Surrogate-model predictions

hafnon, HfSiO4, Al on Si's site next to Ba on Si's site by ML-predicted HSE06 (remark: shallow levels aren't counted) => transition level above valence band (+1/0) 0.96 eV
tetragonal SrTiO3, complex of a Cu interstitial and a Na interstitial by ML-HSE06 (remark: shallow levels aren't counted) => (+3/+2) level measured from the valence band maximum 1.54 eV
cuprite Cu2O, one Ga atom in place of a host O atom with Ni at an interstitial site as its nearest neighbour by ML-HSE06 (remark: shallow levels aren't counted) => +2/+1 ionization level above the VBM 0.18 eV
bulk hexagonal BN, Sr atom occupying a B site paired with a F interstitial by ML-estimated HSE06 (remark: shallow levels aren't counted) => thermodynamic 0/-1 level above the valence band 2.6 eV
cubic diamond (C), Ga on C's site next to Ge on C's site by estimated HSE06 (remark: shallow levels aren't counted) => thermodynamic +1/0 level above the valence band 2.21 eV
HfZrO4 (Pc), V_Hf defect in the first coordination shell of the W_Hf substitutional defect, an ordered alloy by ML-estimated HSE06 (remark: shallow levels aren't counted) => (-4/-5) level measured from the valence band maximum 5.26 eV
monoclinic HfO2 (P21/c), Cu_Hf-Si_Hf pair by surrogate HSE06 (remark: shallow levels aren't counted) => thermodynamic -1/-2 level above the valence band 2.03 eV
Si2N2O (Cmc21), nearest-neighbor pair of titanium substituting for silicon and fluorine at an oxygen site by ML-HSE06 (remark: shallow levels aren't counted) => +1/0 level, VBM-referenced 3.18 eV
InGaZnO4 (P2/m), Zn-on-O substitution adjacent to Ag at a site normally held by Ga, an ordered alloy by ML-HSE06 (remark: shallow levels aren't counted) => ε(+2/+1) − E_V 1.72 eV
ZB InP, complex of interstitial Fe and the P vacancy at nearest-neighbour separation by ML-HSE06 (remark: shallow levels aren't counted) => ε(0/-1) referenced to the valence band edge 1.28 eV
wurtzite ZnO, N interstitial in the first coordination shell of the Li_i defect by estimated HSE06 (remark: shallow levels aren't counted) => +1/0 thermodynamic level (from VBM) 1.04 eV
monoclinic Ga2O3, Fe on Ga's site next to Fe on Ga's site by ML-estimated HSE06 (remark: shallow levels aren't counted) => E(0/-1) − E_VBM 3.83 eV
bixbyite In2O3, extra Li atom between lattice sites and the Zn_In substitutional defect side by side by surrogate HSE06 (remark: shallow levels aren't counted) => location of ε(+1/0) above the valence band edge 0.42 eV
SiGe, ordered as zinc blende (the real alloy is random), complex of substitutional boron on the silicon sublattice and a carbon atom at an interstitial site by ML-HSE06 (remark: shallow levels aren't counted) => 0/-1 level relative to the VBM 0.67 eV
CaF2 (Fm-3m), Cl_i-Li_i complex by estimated HSE06 (remark: shallow levels aren't counted) => thermodynamic charge transition level (+2/+1) from the valence band 2.01 eV
wurtzite GaN, Ga at an interstitial site as a nearest neighbour of interstitial Be by ML-estimated HSE06 (remark: shallow levels aren't counted) => +2/+1 charge-state transition energy above the VBM 2.59 eV
4H-SiC, hydrogen atom at an interstitial site beside nitrogen replacing a silicon atom by ML-estimated HSE06 (remark: shallow levels aren't counted) => ε(0/-1) above the valence band maximum 2.93 eV
rutile GeO2 (P42/mnm), Ti at a site normally held by Ge next to Sc on the Ge sublattice by ML-HSE06 (remark: shallow levels aren't counted) => ε(+1/0) − E_V 0.16 eV
monoclinic O2Zr, complex of the vanadium interstitial and Zr-site K by ML-predicted HSE06 (remark: shallow levels aren't counted) => transition level above valence band (-2/-3) 4.68 eV
C-type Y2O3, Mn atom occupying an Y site next to interstitial Cu by surrogate HSE06 (remark: shallow levels aren't counted) => thermodynamic 0/-1 level above the valence band 4.81 eV
CuAu-I ordered InGaAs2 (P-4m2), V_As defect and the As monovacancy on neighbouring sites, an ordered alloy by ML-estimated HSE06 (remark: shallow levels aren't counted) => +1/0 level relative to the VBM 0.55 eV
cubic AlAs, F on As's site next to interstitial O by ML-estimated HSE06 (remark: shallow levels aren't counted) => transition level above valence band (0/-2) 1.94 eV
α-quartz SiO2, Y in place of one Si atom paired with substitutional Zr on the Si sublattice by ML-predicted HSE06 (remark: shallow levels aren't counted) => 0/-1 thermodynamic level (from VBM) 2.43 eV
Si-I, nickel atom at an interstitial site beside substitutional chlorine on the silicon sublattice by surrogate HSE06 (remark: shallow levels aren't counted) => thermodynamic +2/+1 level above the valence band 0.4 eV
wurtzite BeO (P63mc), Li on Be's site next to a vacancy of Be by estimated HSE06 (remark: shallow levels aren't counted) => transition level above valence band (0/-1) 1.71 eV
ZnTe (F-43m), In substituting for Zn next to the Ni_i defect by ML-HSE06 (remark: shallow levels aren't counted) => thermodynamic +2/+1 level above the valence band 0.16 eV
fluorite CeO2, Fe at a site normally held by Ce with a single Mo atom replacing Ce as its nearest neighbour by ML-predicted HSE06 (remark: shallow levels aren't counted) => ε(0/-1) above the valence band maximum 2.68 eV
beta-Si3N4 (P63/m), Zr on the Si sublattice as a nearest neighbour of H at an interstitial site by ML-HSE06 (remark: shallow levels aren't counted) => ε(-1/-2) − E_V 5.16 eV
germanium, single C interstitial next to the Cr interstitial by ML-HSE06 (remark: shallow levels aren't counted) => location of ε(+1/0) above the valence band edge 0.32 eV
zinc-blende GaAs (F-43m), Li_Ga-O_As complex by estimated HSE06 (remark: shallow levels aren't counted) => 0/-1 level relative to the VBM 0.06 eV
zinc-blende ZnS, C_S-Ti_Zn pair by surrogate HSE06 (remark: shallow levels aren't counted) => thermodynamic -1/-2 level above the valence band 3.34 eV
α-Al2O3, Fe substituting for Al in the first coordination shell of a vacancy on the Al sublattice by ML-estimated HSE06 (remark: shallow levels aren't counted) => (+3/+2) level measured from the valence band maximum 0.09 eV